Formula; Space group; Case; Method; Remark; Result
Ag3BiMn2O6; No. 12; (Ag_Mn + Mn_Ag) defect complex, charge: 0; ML-r2SCAN; -; defect formation energy E_form of a closely spaced antisite pair 2.03 eV
Al3MgO16V5; No. 1; -; ML-r2SCAN+U; -; effective mass of a hole (m*h) 12.4 m_0
amorphous Ni0.46B0.29P0.25; -; -; ML-r2SCAN; "a learned potential made the glass; the modulus is about 15% above a fully relaxed glass's"; elastic modulus (E) 141 GPa
Ge2Na3PaTe6; No. 12; -; ML-r2SCAN+rVV10; -; CBM effective mass 19.9 m_0
TaTiW6; No. 123; (001) facet; ML-RPBE; -; energy of hydrogen adsorption with the revised Perdew–Burke–Ernzerhof (RPBE) functional -0.80 eV
amorphous silicon boron oxynitride (Si0.56B0.44O0.781N0.666); -; -; ML-r2SCAN; a learned potential made the glass; DC dielectric constant 5.01
GeSb2Te4; R3m; Sn on Sb's site, in the growth that favours it most; ML-r2SCAN+rVV10 with HSE06 band edges; further charges may be stable; defect formation energy with EF halfway between the VBM and CBM -0.34 eV
Mn2Sc2O7; Fd-3m; -; ML-HSE06; -; ε_inf 6.27
LaN3Sr3; No. 63; -; ML-r2SCAN; -; effective mass of a hole (m*h) 0.94 m_0
BeSe4Zn3; No. 215; Cr on the Be site (CrBe); ML-r2SCAN with HSE06 band edges; further charges may be stable; (-1/0) defect level above the top of the valence band 2.22 eV
amorphous silicon zirconium yttrium oxynitride (Si0.62Zr0.24Y0.14O1.175N0.503); -; -; ML-r2SCAN with HSE06's shift; "a learned potential made the glass; this method failed a lab check"; predicted optical band gap Eg from the Tauc plot 4.09 eV
Al3Co4Si; No. 166; (01-12) facet; ML-r2SCAN; -; surface energy 2.51 J/m2